{"compound": "Zn0.375Cd0.625S–Cd0.125Mg0.875S heterointerface, pseudomorphic on ZnSe(001)", "method": "ML-HSE06 + spin-orbit coupling", "remark": "this method failed a lab check", "VBM of Zn0.375Cd0.625S relative to Cd0.125Mg0.875S [eV]": 0.77}
{"compound": "In0.375Ga0.625As0.5625Sb0.4375–Al0.375Ga0.625Sb heterointerface, pseudomorphic on InP(001)", "method": "ML-HSE06 + spin-orbit coupling", "remark": "this method failed a lab check", "VBM of In0.375Ga0.625As0.5625Sb0.4375 relative to Al0.375Ga0.625Sb [eV]": -0.22}
{"compound": "In0.75Ga0.25As0.4375P0.5625–GaP0.1875Sb0.8125 heterointerface, pseudomorphic on InP(001)", "method": "ML-HSE06 + spin-orbit coupling", "remark": "this method failed a lab check", "VBM of In0.75Ga0.25As0.4375P0.5625 relative to GaP0.1875Sb0.8125 [eV]": -0.81}
{"compound": "GaAs0.375Sb0.625–In0.4375Al0.5625As0.6875Sb0.3125 heterointerface, pseudomorphic on In0.125Al0.875Sb(001)", "method": "ML-HSE06 + spin-orbit coupling", "remark": "this method failed a lab check", "VBM of GaAs0.375Sb0.625 relative to In0.4375Al0.5625As0.6875Sb0.3125 [eV]": 0.44}
{"compound": "AlAs–In0.4375Al0.5Ga0.0625As heterointerface, pseudomorphic on In0.1875Al0.8125As(001)", "method": "ML-HSE06 + spin-orbit coupling", "remark": "this method failed a lab check", "VBM of AlAs relative to In0.4375Al0.5Ga0.0625As [eV]": -0.32}
{"compound": "In0.5625Al0.4375As0.875Sb0.125–In0.0625Al0.9375As heterointerface, pseudomorphic on GaSb(001)", "method": "ML-HSE06 + spin-orbit coupling", "remark": "this method failed a lab check", "VBM of In0.5625Al0.4375As0.875Sb0.125 relative to In0.0625Al0.9375As [eV]": 0.16}
{"compound": "InAs0.9375Sb0.0625–In0.0625Al0.9375As0.125Sb0.875 heterointerface, pseudomorphic on AlSb(001)", "method": "ML-HSE06 + spin-orbit coupling", "remark": "this method failed a lab check", "VBM of InAs0.9375Sb0.0625 relative to In0.0625Al0.9375As0.125Sb0.875 [eV]": -0.07}
{"compound": "InAs–Zn0.625Cd0.375Se heterointerface, pseudomorphic on InP(001)", "method": "ML-HSE06 + spin-orbit coupling", "remark": "this method failed a lab check", "VBM of InAs relative to Zn0.625Cd0.375Se [eV]": 0.94}